ML estimates for real and hypothetical materials.

Calculations on Li3AlP2 (Ibam) with ML-r2SCAN meta-GGA (remark: without LO-TO splitting) yield an ω_max(Γ) of 477 cm^-1.

Calculations on C2H3AgN6O2 (P21/c) with ML-r2SCAN meta-GGA (remark: without LO-TO splitting) yield an ω_max(Γ) of 3138 cm^-1.

Calculations on BaSrIn2Se5 (Pca21) with ML-r2SCAN meta-GGA (remark: without LO-TO splitting) yield an ω_max(Γ) of 251 cm^-1.

With ML-r2SCAN meta-GGA, we obtain for Hf2TiC3 (P-3m1) (remark: without LO-TO splitting) an ω_max(Γ) of 690 cm^-1.

With ML-r2SCAN meta-GGA, we obtain for Sc6Mo2H6Se9O42 (P21/c) (remark: without LO-TO splitting) an ω_max(Γ) of 3292 cm^-1.

Calculations on Au3Ti (Fm-3m) with ML-r2SCAN meta-GGA (remark: without LO-TO splitting) yield an ω_max(Γ) of 182 cm^-1.

With ML-r2SCAN meta-GGA, we obtain for Ba3PN (Pnma) (remark: without LO-TO splitting) an ω_max(Γ) of 383 cm^-1.

Calculations on Ni2HfTe2 (Pnma) with ML-r2SCAN meta-GGA (remark: without LO-TO splitting) yield an ω_max(Γ) of 242 cm^-1.

With ML-r2SCAN meta-GGA, we obtain for LiHF2 (R-3m) (remark: without LO-TO splitting) an ω_max(Γ) of 1562 cm^-1.

Calculations on MgZnS2 (P3m1) with ML-r2SCAN meta-GGA (remark: without LO-TO splitting) yield an ω_max(Γ) of 362 cm^-1.

Calculations on ZnIn2S4 (Fd-3m) with ML-r2SCAN meta-GGA (remark: without LO-TO splitting) yield an ω_max(Γ) of 349 cm^-1.

With ML-r2SCAN+U, we obtain for Ca3Mn2W2O12 (P1) (remark: without LO-TO splitting) an ω_max(Γ) of 874 cm^-1.